Estimated by a model fitted to DFT

We ran estimated r2SCAN+rVV10 on a Cmcm YGe3 (010)/Pnma Cr3C2 (100) stack and found that its work of separation is 3.83 J/m^2.

When a P6_3/mmc Mo2GaC (0001)/Fm-3m HoTe (100) stack is calculated with estimated r2SCAN+rVV10, the work of separation is 2.47 J/m^2.

We ran estimated r2SCAN+rVV10 on Cu3Au (111)/HfSi (111) (remark: this method has passed no lab check, and failed one on pairs that react) and found that its work of separation is 2.82 J/m^2.

We ran estimated r2SCAN+rVV10 on a P2_13 CoSi (100)/Fm-3m CdO (100) stack (remark: this method failed a lab check: work of separation) and found that its work of separation is 1.48 J/m^2.

We ran estimated r2SCAN+rVV10 on a P-3m1 PtTe2 (0001)/P-31c Ti6O (10-10) stack and found that its work of separation is 2.6 J/m^2.

We ran estimated r2SCAN+rVV10 on a P2_1/m NbSe3 (001)/P6_3/mmc TiSe (10-10) stack and found that its work of separation is 0.88 J/m^2.

When Fm-3m Co2MnAl(111) on P63/mmc Mo2GaC(0001) is calculated with estimated r2SCAN+rVV10, the work of separation is 5.07 J/m^2.

We ran estimated r2SCAN+rVV10 on a R-3m Ge4As2Te7 (0001)/Fm-3m Li2O (111) stack and found that its work of separation is 0.29 J/m^2.

When a Pnnm CrB4 (100)/Pnma AlO2H (100) stack is calculated with estimated r2SCAN+rVV10 (remark: this method failed a lab check: work of separation), the work of separation is 1.12 J/m^2.

When Pnnm FeSe2(010) on Fd-3m ZnRh2O4(110) is calculated with estimated r2SCAN+rVV10, the work of separation is 1.96 J/m^2.

When a Pnma LaGaO3 (110)/P2_12_12_1 BaGeO3 (001) stack is calculated with estimated r2SCAN+rVV10, the work of separation is 0.92 J/m^2.

When Ba (110)/WSi2 (101) is calculated with estimated r2SCAN+rVV10 (remark: this method has passed no lab check, and failed one on pairs that react), the work of separation is 2.11 J/m^2.

We ran estimated r2SCAN+rVV10 on a Fm-3m Ag (100)/Im-3m K (100) stack and found that its work of separation is 0.84 J/m^2.

When a C2/m CuAl (001)/Pm-3m LaCd (100) stack is calculated with estimated r2SCAN+rVV10, the work of separation is 2.82 J/m^2.

We ran estimated r2SCAN+rVV10 on Im-3m Ta(110) on P-3m1 CaCd2Sb2(01-11) (remark: this method failed a lab check: work of separation) and found that its work of separation is 2.21 J/m^2.

We ran estimated r2SCAN+rVV10 on a C2 BaTi2O5 (001)/Pm-3m KMgF3 (100) stack and found that its work of separation is 0.55 J/m^2.